Approximate values: calculated results with some random noise added.

Within the approximate r2SCAN (VASP, relaxed) approximation, the shift of the electron barrier for a-Ti0.50Si0.50/Si (contact sample 14, dopant: B_Si, plane 4, site 4, NN: 4 Si) takes the value about 0.60 eV.
With approximate dielectric-dependent hybrid+SOC, the electron barrier from the first layer into the second for a β-Al1.5In0.25Ga0.25O3/β-Ga0.75Al1.25O3 heterostructure, strained to β-Al1.25Ga0.75O3 (001) is 0.04 eV.
For the monoclinic Nb2O5(111)/rhombohedral BaNiF6(10-10) interface, approximate r2SCAN+rVV10 with HSE06 band edges gives the conduction offset (film less substrate) as 2.32 eV.
The segregation energy per defect that approximate r2SCAN assigns to a Σ3(111) grain boundary in Mo with O in hole 3, in a 2-fold cell is -1.4 eV.
The electron barrier from the lower sheet into the upper that approximate r2SCAN+rVV10 with HSE06 band edges assigns to a CdBr2/MoSi2N4 van der Waals heterostructure is about 0.3 eV.
Density functional theory with approximate r2SCAN puts the migration barrier (along [0 0 1]) for Cr hopping between interstitial positions in trigonal SiO2 (silicon dioxide) (P3221, no. 154, α-quartz, q = 0, unpaired electrons: 4) at about 1.10 eV.
For P on Si's site next to Zr on Si's site in alpha-quartz SiO2 (P3221) (remark: the host may rearrange around P_Si–Zr_Si(-1)), approximate PBE0 gives the transition level above valence band (+1/-1) as 6.07 eV.
